Estimates for ideal, clean interfaces

Task: estimate the ML-predicted r2SCAN+rVV10 result for AlInN2 (100) [wurtzite (11-20)] on a Rb2Se (110) substrate.
Answer: ideal work of separation (W_sep) 0.72 J m-2

Q: What does ML-predicted r2SCAN+rVV10 give for Nb3Au (111) on a TiGa3 (112) substrate?
A: The ideal work of separation (W_sep) is 3.37 J m-2.